At the ML-r2SCAN+rVV10 level, W(110) on ZrSiO4(100) (zircon structure) (remark: this method failed a lab check) shows a separation work of 1.37 J/m^2.